Machine-learning estimates, not calculations

According to ML-estimated DFT-HSE06, Ni on a lattice site adjacent to the N interstitial in diamond-cubic Ge in Fd-3m, #227 has an E_b (isolated defects minus complex) for (Ni_Ge–N_i)^• formed from Ni_Ge^× + N_i^• of 1.05 eV.

At the ML-estimated DFT-HSE06 level, a B-on-N antisite defect adjacent to the Fe interstitial in h-BN shows an E_b (isolated defects minus complex) for (B_N–Fe_i)′ formed from B_N′ + Fe_i^× of 2.78 eV.

According to ML-predicted DFT-HSE06, Si-site Mg adjacent to Si-site Se in 4H-SiC has an E_b (isolated defects minus complex) for (Mg_Si–Se_Si)^• formed from Mg_Si′ + Se_Si^•• of 1.27 eV.

At the ML-predicted DFT-HSE06 level, interstitial N (N_i) diffusion in ordered ferroelectric HfZrO4 (1- charge state) shows a migration barrier of 1.04 eV.

At the ML-estimated DFT-HSE06 level, an As-on-Ga antisite defect adjacent to Ga-site Hf in zinc-blende GaAs (remark: shallow levels aren't counted) shows a charge-state transition level (3+/2+) under the CBM of 1.21 eV.

At the ML-predicted DFT-r2SCAN level, Sn migration by the interstitial mechanism in Y3Al5O12 in Ia-3d (garnet, charge 0) shows a migration barrier of 0.66 eV.

According to estimated DFT-HSE06, Ga-site Cu adjacent to Ga-site Ge in beta-Ga2O3 (remark: shallow levels aren't counted) has a charge-state transition level (2+/+) referenced to the VBM of 0.25 eV.

According to ML-estimated DFT-HSE06, Zr-site Al adjacent to O-site P in monoclinic ZrO2 (remark: shallow levels aren't counted) has a charge-state transition level (4+/2+) under the CBM of 2.7 eV.

At the ML-estimated DFT-HSE06 level, Hf-site B adjacent to Hf-site Li in ferroelectric orthorhombic HfO2 shows an E_b (isolated defects minus complex) for (B_Hf–Li_Hf)′′′′′′ formed from B_Hf′′′ + Li_Hf′′′ of -0.85 eV.

At the surrogate DFT-r2SCAN level, the Zr–vacancy pair moving on the Ga sublattice in wurtzite GaN (2- charge state) shows a migration barrier of 2.4 eV.

According to ML-estimated DFT-HSE06, Sb on a lattice site adjacent to the Cu interstitial in c-Si has an E_b (isolated defects minus complex) for (Sb_Si–Cu_i)^× formed from Sb_Si^• + Cu_i^× + e⁻ of 0.25 eV.

At the ML-DFT-HSE06 level, Zn-site Re adjacent to Zn-site Sn in zinc-blende ZnS (remark: shallow levels aren't counted) shows a charge-state transition level (3+/+) referenced to the VBM of 1.4 eV.

At the ML-estimated DFT-r2SCAN level, Te migration by the vacancy mechanism in GeO2 in P3121 (α-quartz, on O's site, paired with a vacancy of O, charge 0) shows a migration barrier of 3.54 eV.

At the ML-DFT-r2SCAN level, interstitial Sb (Sb_i) diffusion in wurtzite BeO (5+ charge state) shows a migration barrier of 4.11 eV.

At the surrogate DFT-HSE06 level, Al-site Fe adjacent to the O interstitial in wurtzite AlN (remark: shallow levels aren't counted) shows a charge-state transition level (0/2−) referenced to the VBM of 2.95 eV.

At the ML-DFT-r2SCAN level, interstitial Sb (Sb_i) diffusion in zinc-blende AlAs (1- charge state) shows a migration barrier of 1.07 eV.

At the estimated DFT-r2SCAN level, Cl migration by the vacancy mechanism in Mo in Im-3m (bcc, on Mo's site, paired with a vacancy of Mo) shows a migration barrier of 1.43 eV.

At the ML-estimated DFT-HSE06 level, In-site Fe adjacent to In-site Hf in bixbyite In2O3 in Ia-3, #206 shows an E_b (isolated defects minus complex) for neutral defects of 0.65 eV.

According to ML-estimated DFT-r2SCAN, S migration by the vacancy mechanism in Sc2O3 in Ia-3 (bixbyite, on O's site, paired with a vacancy of O, charge +2) has a migration barrier of 1.8 eV.

At the ML-DFT-HSE06 level, W-site Ti adjacent to W-site Ti in 2H-WS2 in P63/mmc, #194 shows an E_b (isolated defects minus complex) for neutral defects of 0.08 eV.

At the surrogate DFT-HSE06 level, Te on S's site next to Ti on Mo's site in 2H-MoS2 in P63/mmc (remark: shallow levels aren't counted) shows a charge-state transition level (−/2−) referenced to the VBM of 0.72 eV.

According to ML-DFT-HSE06, O-site C adjacent to Zn-site Ti in wurtzite ZnO has an E_b (isolated defects minus complex) for (C_O–Ti_Zn)^× formed from C_O′ + Ti_Zn^• of 1.64 eV.

At the ML-DFT-HSE06 level, O-site S adjacent to the N interstitial in α-quartz SiO2 shows an E_b (isolated defects minus complex) for (S_O–N_i)^× formed from S_O^× + N_i^× of 0.66 eV.

According to ML-DFT-HSE06, Al-site P adjacent to an Al vacancy defect in rhombohedral LaAlO3 in R-3c, #167 (remark: shallow levels aren't counted) has a charge-state transition level (2+/−) referenced to the VBM of 0.86 eV.